Machine-learning estimates for materials that may not exist (not calculations)

Q: What does ML-r2SCAN give for LaY2ScS6 (R3, no. 146)?
A: The predicted band gap Eg is 2.74 eV.

Task: estimate the ML-r2SCAN result for a (110) slab of BaAgIn2Sb (I4mm, no. 107).
Answer: γ_surf 0.52 J m⁻²

Q: What does ML-r2SCAN+rVV10 with HSE06 band edges give for single-layer BiOI contacted by PdBi2 (remark: this method failed a lab check)?
A: The Schottky barrier height for electrons is -0.48 eV.

Task: estimate the ML-r2SCAN with HSE06 band edges result for antisite B on the N sublattice in c-boron nitride (remark: further charges may be stable).
Answer: donor level (+/0) above Ev 1.50 eV

Q: What does ML-r2SCAN+rVV10 give for Y(0001) on PbF2(111) (fluorite structure) (remark: this method failed a lab check)?
A: The work of separation W_sep is 2.67 J m⁻².

Task: estimate the ML-r2SCAN with HSE06's shift result for a-SiMgOxNy (Si:Mg = 89:11, O:N = 50:50) (remark: a learned potential made the glass; this method failed a lab check).
Answer: predicted optical band gap (Tauc) 5.14 eV

Q: What does ML-HSE06 + SOC give for In0.1875Al0.125Ga0.6875As/AlAs0.75P0.25 on MgS0.75Te0.25(001) (remark: this method failed a lab check)?
A: The conduction band offset of the second layer with respect to the first layer is 0.18 eV.

Q: What does ML-r2SCAN+U give for Tm2V2O7 (Pmn21, no. 31)?
A: The me* is 2.44 m_e.